a-Ga0.73La0.27; ML-DFT (r2SCAN) (remark: a learned potential made the glass); density: 6.26 g/cm³
melt-quenched amorphous Si0.1Sb0.03Se0.87; ML-r2SCAN+rVV10 (remark: a learned potential made the glass); density: 4.03 g/cm³
amorphous Sb74Se12S14; ML-r2SCAN+rVV10 (remark: a learned potential made the glass); density: 5.63 g/cm³
a-W0.68Ti0.3Co0.02; ML-DFT (r2SCAN) (remark: a learned potential made the glass); density: 14.44 g/cm³
melt-quenched amorphous Ta0.83Si0.17O2.415; ML-r2SCAN+rVV10 (remark: a learned potential made the glass); density: 6.58 g/cm³
melt-quenched amorphous Si0.54B0.28P0.11Ge0.07O1.915; ML-r2SCAN+rVV10 (remark: a learned potential made the glass); density: 2.27 g/cm³
melt-quenched amorphous Si0.46Al0.42K0.12O1.61; ML-r2SCAN+rVV10 (remark: a learned potential made the glass); density: 2.39 g/cm³
melt-quenched amorphous Te0.65Si0.21La0.14O1.93; ML-r2SCAN+rVV10 (remark: a learned potential made the glass); density: 5.09 g/cm³
melt-quenched amorphous Zr0.57Si0.19Ti0.13Hf0.11O2; ML-r2SCAN+rVV10 (remark: a learned potential made the glass); density: 5.14 g/cm³
melt-quenched amorphous Al0.7Si0.22Hf0.05Y0.03O1.635; ML-r2SCAN+rVV10 (remark: a learned potential made the glass); density: 3.43 g/cm³
melt-quenched amorphous Ba0.69Te0.31O1.31; ML-r2SCAN+rVV10 (remark: a learned potential made the glass); density: 5.45 g/cm³
melt-quenched amorphous Ti0.71Pb0.16Nb0.13O1.905; ML-r2SCAN+rVV10 (remark: a learned potential made the glass); density: 4.97 g/cm³